Source of all values: a machine-learned model estimating the named method's output, not calculations or measurements. Some random noise has been added.

Surrogate HSE06 predicts the binding energy (cost of moving the two defects far apart, all species neutral) for the nearest-neighbour pair of one Al atom in an interstitial position and a single Ru atom replacing Ge in SiGe, ordered as zinc blende (the real alloy is random) to be 2.4 eV.
Our surrogate r2SCAN+rVV10 estimate of the relaxed separation work for a film of CoAl(110) on ZrO2(-111) (baddeleyite structure) with H at a dose of 9.8e14 cm^-2 at the interface (remark: this method failed a lab check: a work of adhesion's change between two substrates) is 0.7 J/m².
For a complex of the C_i defect and the F_i defect at nearest-neighbour separation in litharge-type SnO (remark: all defects neutral), the defect-pair binding energy at the surrogate HSE06 level of theory is about 1.52 eV.
Our surrogate HSE06 estimate of the incremental interstitial binding energy for the vacancy-centred SnV cluster in Ge after capturing a single Cr interstitial (remark: all defects neutral) is about 2.6 eV.
Surrogate HSE06 neutral complex binding energy for Nb at an interstitial site with a single Na atom replacing Si as its nearest neighbour in SiGe: about 2.9 eV.
For Sb occupying one Si site at an interface site in the NbH2/Si(110) stack (remark: an idealized interface), the interface segregation energy (referenced to the dopant inside the semiconductor, negative if the best interface site attracts it) expected from surrogate r2SCAN is -0.73 eV.
This section concerns the TaNi2/Si(111) heterointerface hosting Zn occupying one Si site (remark: an idealized interface), whose segregation energy in surrogate r2SCAN is about -1.93 eV.
The segregation energy per atom (most stable interface position minus a position inside the semiconductor) obtained with surrogate r2SCAN for an interface between YGe and Si(001) containing a single Mn interstitial (remark: an idealized interface) is -2.1 eV.
With the surrogate r2SCAN functional, the work of separation (relaxed, with the impurity staying on whichever surface gives the lower energy) for Bi(0001) on YB6(111) (calcium hexaboride structure) with a sheet density of 1.3e15 P atoms per cm² where the two meet (remark: not checked against measurements) works out to about 0.24 J/m².
For reference, the surrogate r2SCAN interfacial segregation energy for the PdGe (MnP type)/Si(111) interface with the Cr_i defect (remark: an idealized interface) is about -1.7 eV.
Note on α-MoB-type WB(112) coated with Ag(111), with 1.0e15 Ti atoms per square centimetre at the boundary (remark: this method has passed no lab check, and failed one on pairs that react): relaxed interfacial work of separation with surrogate r2SCAN+rVV10 is 3.1 J/m2.
For Cr(110) deposited over S impurities at 5.0e14 cm⁻² on rhombohedral oxyfluoride-type YOF(0001) (remark: this method failed a lab check: a work of adhesion's change between two substrates), the separation energy per unit area (after relaxation, impurity kept on the side that minimizes the energy) expected from surrogate r2SCAN+rVV10 is 0.5 J/m2.
Surrogate HSE06 puts the stepwise interstitial binding energy for silicon containing an interstitial O atom attached to the B2V complex (remark: all defects neutral) at about 2.5 eV.
For the work of separation (relaxed separated slabs minus the joined interface, per unit area, with the impurity on its preferred side) for Mo(110) on NaCl(110) (rock salt structure) with C impurities at 4.6e14 cm⁻² trapped beneath the film (remark: this method failed a lab check: a work of adhesion's change between two substrates), the surrogate r2SCAN+rVV10 value is about 0.7 J/m².
